Within ML-r²SCAN+rVV10 with HSE06 band edges, monolayer MoSe2/Ir(111) (remark: this method failed a lab check) is found to have an electron barrier of 0.90 eV.

Within ML-HSE06, on the structure from r²SCAN+rVV10, hexagonal cadmium telluride in P63mc, hexagonal is found to have an electronic permittivity in HSE06 of 6.93.

cubic ZnS(111)A deposited on Li3PO4(101) was studied in ML-r²SCAN+rVV10 with HSE06 band edges, where its valence offset (film less substrate) equals 2.56 eV.

Li9Nd3Mn2Bi8 in R3m was studied in ML-r2SCAN meta-GGA, where its plasma frequency equals 0.95 eV.